Machine-learning estimates, not calculations

compound  method  remark  work of separation [J/m²]
I4/mmm In(001) on Pm-3m Sr3BiN(100)  estimated r2SCAN+rVV10  this method failed a lab check: work of separation  1.13
Nb (100) (Im-3m)/ZnSe2 (100) (Pa-3) junction  estimated r2SCAN+rVV10  this method failed a lab check: work of separation  3.7
Ti (10-10) (P63/mmc)/Fe (100) (Im-3m) junction  estimated r2SCAN+rVV10  -  5.24
TaN (100) (Fm-3m)/RuO2 (101) (P42/mnm) junction  estimated r2SCAN+rVV10  -  3.58
TaO2 (100) (P42/mnm)/MgAl2O4 (111) (Fd-3m) junction  estimated r2SCAN+rVV10  this method failed a lab check: work of separation  1.33
P63/mmc Ru(10-10) on R-3m Bi2Se3(0001)  estimated r2SCAN+rVV10  this method failed a lab check: work of separation  1.76
Fm-3m TiN(100) on Cmcm LaRh(010)  estimated r2SCAN+rVV10  -  1.21
SmRh (110) (Pm-3m)/SrTl (110) (Pm-3m) junction  estimated r2SCAN+rVV10  -  1.69
Si-terminated caesium chloride-structured RuSi (111)–TiAl (101) interface  estimated r2SCAN+rVV10  this method has passed no lab check, and failed one on pairs that react  3.29
NbP (001) (I41md)/CsBr (100) (Pm-3m) junction  estimated r2SCAN+rVV10  this method failed a lab check: work of separation  0.72
TbAs (100) (Fm-3m)/Cs2HgO2 (001) (I4/mmm) junction  estimated r2SCAN+rVV10  this method failed a lab check: work of separation  0.37
BaMoO3 (100) (Pm-3m)/Mg3NF3 (100) (Pm-3m) junction  estimated r2SCAN+rVV10  this method failed a lab check: work of separation  3.19